Sn7Bi4Te11Se2 (P-3m1) | ML-r²SCAN+rVV10 | shear modulus of elasticity: 22.1 GPa
ScBi2O6 (I4/mmm), (103) facet | ML-r²SCAN+rVV10 | E_surf: 0.83 J m⁻²
Mg4Sn9GeO24 (Pmc21) | ML-r²SCAN (remark: without LO-TO splitting) | highest-frequency Γ mode without LO–TO splitting: 769 cm-1
monolayer Bi2Se3 on PtTe | ML-r²SCAN+rVV10 with HSE06 band edges (remark: this method failed a lab check) | barrier height ΦBn: -0.49 eV